Surrogate-model predictions

{"compound": "Hf0.5Zr0.5O2 in hafnia's polar orthorhombic form, with Hf and Zr in alternate (001) planes", "system": "Hf atom occupying a Zr site next to a Be atom at an interstitial site", "method": "estimated HSE06", "binding energy (positive if they attract) (between neutral defects) [eV]": 0.22}